At the ML-r²SCAN shifted to the HSE06 gap level, PrLaSiSeO4 [P1] shows an α_direct at λ = 589 nm of 0.0 per μm.
According to ML-r²SCAN shifted to the HSE06 gap with spin–orbit coupling, TaTl3Se2S2 [Fmm2] has an α_direct at λ = 589 nm of 0.0 per μm.
At the ML-r²SCAN+U shifted to the HSE06 gap level, MoV2Zr2Ho2O13 [P1] shows an α_direct at λ = 589 nm of 0.3 per μm.
According to ML-r²SCAN shifted to the HSE06 gap, AgSbO2F2 [I-4] has an α_direct at λ = 589 nm of 0.0 per μm.